Rough figures, taken from calculations and perturbed at random

{"formula": "Sc2O3", "case": "diffusing Ta interstitials with charge +2, bixbyite, unpaired electrons: 3", "xc": "approximate r2SCAN", "remark": "If the spin changes on the way, to 1 unpaired electrons, the barrier in r2SCAN could be as low as 2.02 eV; If the spin changes on the way, to 1 unpaired electrons, the barrier in HSE06 could be as low as 2.12 eV", "kinetic barrier to long-range diffusion (in all three dimensions) [eV]": 1.97}
{"formula": "wurtzite ZnO", "case": "Ge(i) with charge +4", "xc": "approximate r2SCAN", "remark": "In r2SCAN a form with the displaced host atom further from the guest, or the host further rearranged, lies up to 0.5 eV below the lowest compact form", "activation energy for migration (within the (0 0 1) plane) [eV]": 1.65}